Machine-learning estimates, not calculations

rock-salt MgO, complex of a Hf_Mg substitution and Sc in place of one Mg atom / surrogate HSE06 / binding energy (positive if they attract) (Hf_Mg(+2) + Sc_Mg(+1) → Hf_Mg–Sc_Mg(+3)) -0.85 eV
HfSiO4 (space group I41/amd), Zn on the Si sublattice immediately neighbouring substitutional C on the O site / ML-predicted HSE06 / association energy for C_O(+3) + Zn_Si(-2) → C_O–Zn_Si(+1) 4.01 eV
diamond cubic Si (space group Fd-3m), Be on Si's site next to interstitial vanadium (V, which isn't a vacancy) / ML-estimated HSE06 / binding energy (energy released on pairing) for EF at the CBM 1.16 eV
4H-SiC, nearest-neighbor pair of interstitial O and an extra, interstitial Cu atom / estimated HSE06 / binding energy when E_F lies at the conduction band's bottom 0.62 eV